## holmium monosulfide [Fm-3m, #225], S vacancy diffusion, path: the easiest
ML-r²SCAN on a learned potential's paths results
migration barrier: 2.23 eV

## Cd5TiK [P2_1/m, #11], migration of the Cd interstitial, path: the easiest
ML-r²SCAN on a learned potential's paths results
migration barrier: 0.14 eV

## mercury(II) oxide [Fm-3m, #225], migration of the Hg interstitial, ion charge: 2, path: the easiest
ML-r²SCAN on a learned potential's paths results
migration barrier: 0.11 eV

## V3Se2S2 [C2/m, #12], vanadium vacancy diffusion, ion charge: 3, path: the easiest
ML-HSE06 on a learned potential's paths results
migration barrier: 1.55 eV

## molybdenum ditelluride [P-62c, #190], migration of the Mo interstitial, ion charge: 1, path: the easiest
ML-r²SCAN+rVV10 on a learned potential's paths results
migration barrier: 0.85 eV

## yttrium orthoaluminate [R-3c, #167], O vacancy diffusion, ion charge: -2, path: the easiest
ML-r²SCAN on a learned potential's paths results
migration barrier: 0.40 eV

## BaNi(SO4)2 [R-3], Ba migration by the vacancy mechanism, charge: 2, path: the easiest
ML-r²SCAN+U on a learned potential's paths results
migration barrier: 2.91 eV

## CuHf2C [P6_3/mmc, #194], Hf vacancy diffusion, path: the easiest
ML-r²SCAN on a learned potential's paths results
migration barrier: 1.94 eV

## W2CaO5 [P-1, #2], Ca vacancy diffusion, ion charge: 2, path: the easiest
ML-HSE06 on a learned potential's paths results
migration barrier: 1.81 eV

## cadmium germanium phosphide [I-42d, #122], Cd vacancy diffusion, ion charge: 2, path: the easiest
ML-r²SCAN on a learned potential's paths results
migration barrier: 0.90 eV

## GaNi2Zr2Sb [I-42d, #122], migration of the Zr interstitial, ion charge: 3, path: the easiest
ML-HSE06 on a learned potential's paths results
migration barrier: 1.66 eV

## Ga4CaO7 [C2/c, #15], migration of the Ca interstitial, ion charge: 2, path: the easiest
ML-HSE06 on a learned potential's paths results
migration barrier: 0.75 eV

## Ga4MgAs4S [R3m, #160], Mg vacancy diffusion, ion charge: 2, path: the easiest
ML-HSE06 on a learned potential's paths results
migration barrier: 1.29 eV

## La4Ba12Rb6Sb11P3 [P-1, #2], Rb vacancy diffusion, ion charge: 3, path: the easiest
ML-r²SCAN+rVV10 on a learned potential's paths results
migration barrier: 0.70 eV

## PdTa4 [I4/mmm, #139], migration of the Ta interstitial, path: the easiest
ML-r²SCAN on a learned potential's paths results
migration barrier: 0.32 eV

## Al2SrO6 [Cmcm, #63], Sr vacancy diffusion, ion charge: 2, path: the easiest
ML-HSE06 on a learned potential's paths results
migration barrier: 1.94 eV

## HoBiSe3 [R3c, #161], migration of the Se interstitial, path: the easiest
ML-HSE06 on a learned potential's paths results
migration barrier: 0.38 eV

## LaTiO3 [P21/c], La migration by the vacancy mechanism, charge: 3, path: the easiest
ML-r²SCAN+U on a learned potential's paths results
migration barrier: 2.64 eV

## praseodymium orthotantalate [I4_1/a, #88], Pr vacancy diffusion, ion charge: 3, path: the easiest
ML-HSE06 on a learned potential's paths results
migration barrier: 2.79 eV

## LiSi2B [P42/nmc], Si migration by the vacancy mechanism, charge: 3, path: the easiest
ML-HSE06 on a learned potential's paths results
migration barrier: 0.91 eV

## CaMgNiMoO6 [P1], O migration by the interstitial mechanism, path: the easiest
ML-r²SCAN+U on a learned potential's paths results
migration barrier: 0.92 eV

## HfZr7V8C12 [P1], V migration by the vacancy mechanism, path: the easiest
ML-r²SCAN on a learned potential's paths results
migration barrier: 3.93 eV

## calcium hafnate [Pnma, #62], Ca vacancy diffusion, ion charge: 2, path: the easiest
ML-r²SCAN on a learned potential's paths results
migration barrier: 3.08 eV

## CaO [Fm-3m], Ca migration by the vacancy mechanism, charge: 2, path: the easiest
ML-HSE06 on a learned potential's paths results
migration barrier: 1.98 eV

## RaSrAg2Se3 [P31], Se migration by the vacancy mechanism, charge: -2, path: the easiest
ML-r²SCAN+rVV10 on a learned potential's paths results
migration barrier: 1.04 eV

## LaSi2 [R-3m], Si migration by the interstitial mechanism, path: the easiest
ML-r²SCAN on a learned potential's paths results
migration barrier: 0.48 eV

## TaHf4Si3 [I4/mcm, #140], Si vacancy diffusion, path: the easiest
ML-r²SCAN on a learned potential's paths results
migration barrier: 1.81 eV

## TiY2Sb [Immm, #71], migration of the Sb interstitial, path: the easiest
ML-r²SCAN on a learned potential's paths results
migration barrier: 0.98 eV

## CdCuAgSiS4 [I-4, #82], migration of the Si interstitial, ion charge: 1, path: the easiest
ML-r²SCAN on a learned potential's paths results
migration barrier: 0.92 eV

## In7YLa24O48 [Cm, #8], Y vacancy diffusion, ion charge: 3, path: the easiest
ML-HSE06 on a learned potential's paths results
migration barrier: 2.69 eV

## YAlTiO5 [Pbam], Y migration by the vacancy mechanism, charge: 3, path: the easiest
ML-HSE06 on a learned potential's paths results
migration barrier: 2.80 eV

## C2H6MnO6S [Fddd, #70], migration of the Mn interstitial, ion charge: 1, path: the easiest
ML-r²SCAN+U on a learned potential's paths results
migration barrier: 1.40 eV